crystal, symmetry, method, density of states at the Fermi energy [per eV per atom]
Ti₄Ru₂RhLa₂, "I4/mmm, No. 139", ML-DFT-r2SCAN, 0.87
SrGd(BO₃)₂, "C2/c, No. 15", ML-DFT-r2SCAN, 0.346